Note: every value here is a machine-learned estimate of the named method's result; none was calculated or measured. Some random noise has been added.

Turning to substitutional La on the Ge site as a nearest neighbour of an interstitial Au atom in germanium, the ML-HSE06 neutral-pair binding energy (positive when the pair is more stable than its separate neutral parts) amounts to 2.2 eV.
For interstitial Ag bound to a complex of one vacancy and two N on adjoining lattice sites in Si (Fd-3m), ML-HSE06 gives the interstitial detachment energy (cost of moving the added interstitial far from the cluster, all species neutral) as about 3.9 eV.
Turning to Mo at an interstitial site bound to a single C4V defect in Si, the ML-HSE06 sequential binding energy (energy with which the preformed neutral cluster holds one further neutral interstitial) amounts to 2.2 eV.
In the case of a single Hf interstitial paired with N occupying one Si site at nearest-neighbour distance in SiGe (F-43m) (remark: all defects neutral), the pair binding energy from ML-HSE06 is 2.61 eV.
In the case of one Al atom in place of a host Si atom at the PtSn/Si(111) interface (remark: an idealized interface), the interface segregation energy from ML-r2SCAN is -1.7 eV.
What does ML-HSE06 give for the binding energy of SiGe (F-43m) with the V_Ge defect sitting right next to substitutional Sn on the Ge site (remark: all defects neutral)? about 0.9 eV.
For an interstitial Au atom as a nearest neighbour of the Zn monovacancy in ZnO, we find the ML-HSE06 neutral complex binding energy to be about 3.69 eV.
With the ML-HSE06 functional, the defect-pair binding energy for a defect pair in crystalline InGaZnO4, with Ga and Zn ordered in rows with Pt at an interstitial site next to Bi occupying one O site (remark: all defects neutral) works out to 2.2 eV.
Using ML-r2SCAN, we find that the segregation energy (best interface site versus semiconductor bulk, negative values favour pile-up) for Mo3Ge on Si(111) with one O atom in an interstitial position at the interface (remark: an idealized interface) is -0.1 eV.
The ML-r2SCAN segregation energy (minimum dopant energy over interface sites minus its energy within the semiconductor) for a single Co interstitial at the interface of Nb3Rh on Si(110) (remark: an idealized interface) is about -2.4 eV.
In the ML-r2SCAN description of the Cr interstitial placed at the TiPt3-on-Si(001) interface (remark: an idealized interface), the dopant segregation energy (positive if the dopant prefers the semiconductor interior to every interface site) is -0.8 eV.
With exchange and correlation described by ML-HSE06, the defect-defect binding energy for a single La atom replacing Ge and substitutional Au on the Si site in adjacent positions in the SiGe lattice (remark: all defects neutral) is 2.01 eV.
For the O interstitial at the interface of Si(110) with an overlayer of Na (bcc) (remark: an idealized interface), we find the ML-r2SCAN interfacial dopant segregation energy to be -1.6 eV.
The ML-r2SCAN result for the bulk-to-interface transfer energy (dopant energy at the best interface site minus that in the semiconductor) of an interstitial Sc atom at the interface between ZrIr2 and Si(001) (remark: an idealized interface) is -1.9 eV.
For W at an interstitial site at the interface of SiGe(110) with an overlayer of Ca5Ge3 (remark: an idealized interface), the interfacial dopant segregation energy at the ML-r2SCAN level of theory is -1.5 eV.
The total association energy (energy released when the vacancy and all dopants come together, all species neutral) that ML-HSE06 assigns to a vacant site bordered by one Sn and one Te in substitutional positions in Ge (Fd-3m) is 2.7 eV.
Checked the ML-HSE06 binding energy (drop in energy from two distant neutral defects to one neutral pair) for the nearest-neighbour configuration of Li at an interstitial site and the Zn_i defect in SiGe (F-43m) and got about 1.1 eV.
